{"compound": "Sn5MgWO6F6", "space_group": "P1", "system": "(110) surface", "method": "ML-DFT (r2SCAN)", "surface formation energy [J/m^2]": 0.28}
{"compound": "CaAu5 deposited on Ge(110)", "method": "ML-r2SCAN with HSE06 band edges", "remark": "this method failed a lab check", "n-SBH [eV]": 0.61}
{"compound": "gallium vanadate", "space_group": "#12", "method": "ML-DD-RSH-CAM with spin-orbit coupling", "estimated band gap [eV]": 4.85}
{"compound": "Rh(111)/InGaZnO4(11-20) interface", "method": "ML-r2SCAN+rVV10 with HSE06 band edges", "remark": "this method failed a lab check", "n-SBH [eV]": 0.44}
{"compound": "C7H13BBr3BiRu", "space_group": "P21", "method": "ML-hybrid DFT (HSE06)", "estimated band gap [eV]": 3.55}
{"compound": "RuO2(100)/Ba2BiSbO6(11-20) interface", "method": "ML-r2SCAN+rVV10 with HSE06 band edges", "remark": "this method failed a lab check", "n-SBH [eV]": 1.48}
{"compound": "Sn6AuPt2", "space_group": "#148", "method": "ML-DFT (r2SCAN)", "G-modulus [GPa]": 28.8}
{"compound": "calcium gallate", "space_group": "#11", "system": "(20-1) facet", "method": "ML-r2SCAN+rVV10", "VBM depth below vacuum [eV]": 5.69}